## rhombohedral LaCuO₃(101̄4) on rhombohedral GeSb₂Te₄(0001)
ML-r2SCAN+rVV10 results
remark: this method failed a lab check
ideal work of separation (W_sep): 0.71 J/m^2